Output of a DFT surrogate for possibly hypothetical materials (not calculations)

ML-r2SCAN+rVV10 with HSE06 band edges run on Pa-3 PtAs2(100) on F-43m CuCl(100), fit 2 finished: valence offset (film less substrate) = 0.42 eV
ML-r2SCAN+rVV10 with HSE06 band edges run on CdTe (100) [F-43m] covered by BaSnO3 (100) [Pm-3m] finished: valence offset (film less substrate) = -2.16 eV
ML-r2SCAN run on DyAl3C3 [P63/mmc], (10-10) facet (remark: 4f levels left out) finished: ionization energy = 3.88 eV
ML-r2SCAN+rVV10 run on Na2CdSe2 [C2/m] finished: mean electron mass = 0.215 m_e